# Values estimated by a neural network for possibly hypothetical materials

When CdZn2Se3 (space group P4/nbm) is calculated with ML-DD-r²SCANH with spin-orbit coupling, the predicted band gap is 2.36 eV.